{"compound": "(110) CsScF4 surface", "space_group": "Cmcm, No. 63", "method": "ML-r2SCAN+rVV10", "surface energy [J/m²]": 0.4}
{"compound": "KNbO3/AgNbO3 heterojunction, pseudomorphic on NdGaO3(001)", "method": "an ML model of a dielectric-dependent hybrid + SOC", "remark": "this method failed a lab check", "hole barrier from the first layer into the second [eV]": -1.0}
{"compound": "YMg14Sc2In3", "space_group": "P4/mmm", "system": "(101) surface", "method": "ML-r2SCAN", "work function [eV]": 3.7}
{"compound": "BiB7O12", "space_group": "I41/a, No. 88", "method": "ML-r2SCAN", "mean lattice thermal conductivity with one isotope of each element at 300 K by the Boltzmann equation in r2SCAN [W/(m K)]": 1.6}
{"compound": "film of TiSi2(001) (Fddd) on rhombohedral CaCN2(11-20)", "method": "ML-r2SCAN+rVV10", "remark": "this method failed a lab check", "work of separation [J/m²]": 0.9}
{"compound": "TaOxNy glass (O:N = 92:8)", "method": "ML-r2SCAN with HSE06's shift", "remark": "a learned potential made the glass; this method failed a lab check", "predicted Tauc gap [eV]": 4.1}
{"compound": "orthorhombic Ag3Sn(100)/cubic GaN(110) interface", "method": "ML-r2SCAN+rVV10 with HSE06 band edges", "remark": "this method failed a lab check", "electron barrier [eV]": 1.0}
{"compound": "tetragonal MoSi2(001)/orthorhombic LaFeO3(110) interface", "method": "ML-r2SCAN+rVV10 with HSE06 band edges", "remark": "this method failed a lab check", "electron barrier [eV]": 1.3}
{"compound": "K6MgHg2F12", "space_group": "Cmc21, No. 36", "method": "ML-HSE06", "predicted band gap [eV]": 4.4}
{"compound": "Si0.75Al0.17B0.08O1.875 glass", "method": "ML-r2SCAN+rVV10", "remark": "a learned potential made the glass", "formation energy [eV/atom]": -3.0}
{"compound": "fluorite-structured SrF2(111)/Tl(0001) interface", "method": "ML-r2SCAN+rVV10 with HSE06 band edges", "electron barrier [eV]": 3.0}
{"compound": "Ti6CuSb", "space_group": "Pm-3", "system": "(211) surface", "method": "ML-r2SCAN", "surface energy [J/m²]": 1.8}
{"compound": "NaGeCrO4", "space_group": "Cmcm", "method": "ML-r2SCAN+U", "remark": "without LO-TO splitting", "highest zone-center phonon frequency [cm⁻¹]": 856}
{"compound": "tetragonal CoPt(001)/rhombohedral MoS2(0001) interface", "method": "ML-r2SCAN+rVV10 with HSE06 band edges", "remark": "this method failed a lab check", "electron barrier [eV]": 0.6}
{"compound": "Sr2AlO4", "space_group": "I4/mmm, No. 139", "method": "ML-r2SCAN", "remark": "without LO-TO splitting", "highest zone-center phonon frequency [cm⁻¹]": 610}
{"compound": "(201) SrMg3GeN4 surface", "space_group": "P42/m, No. 84", "method": "ML-r2SCAN", "ionization potential [eV]": 3.3}